Estimates, from a fitted model

# ML-estimated out-of-plane lattice constant [ångströms]; ML-estimated volume per atom [Å³ per atom]
LuSeCl (P4/nmm, No. 129) 15.42, 27.3
TbAgSe2 (I4_1md, No. 109) 7.01, 24.7
Na4CdP2 (R-3m, No. 166) 27.27, 26.6
Ag3InO3 (P-3c1, No. 165) 9.40, 14.80
ZnCdC4(ON)4 (I-4, No. 82) 9.10, 14.04
Sn0.81Ge0.19Sb4Te7 (P-3m1, No. 164) 25.34, 31.8
Ba2Cu (I4/mcm, No. 140) 10.95, 43.0
LuCo4Al8 (I4/mmm, No. 139) 7.93, 14.35
Fe2B0.94Pt0.06 (I4/mcm) 5.42, 9.51
Sr3BaMoS6 (R-3c) 15.80, 25.5
SrInHg (P-62m) 4.599, 28.5
Li2Eu1.7K0.3Nb3N10 (I4/mmm, No. 139) 13.06, 12.32
Cr2W3O12 (R-3) 10.01, 15.20
Fe1.91Ni1.09P (I-4) 4.370, 11.41
Cu1.8S0.5As0.5 (R-3m) 13.02, 14.95
Na0.36Rh0.54FeAs (P4/nmm, No. 129) 7.20, 15.70
MgZnNiZr3O9 (R-3) 13.89, 11.20
KBa3Sr4V7Zn3O28 (P6_3mc, No. 186) 9.65, 14.50
ZnH2Pb2I2BrO2 (I4_1/acd, No. 142) 14.51, 22.4
InClO (P4/nmm) 9.66, 18.78
FeGe2(CN)6 (P-3, No. 147) 6.53, 16.85
NiCuF6 (R-3m, No. 166) 14.72, 11.18
GdNbPO (P4/nmm, No. 129) 11.14, 16.17
Zr2FeNiSb2 (R3m, No. 160) 11.41, 18.82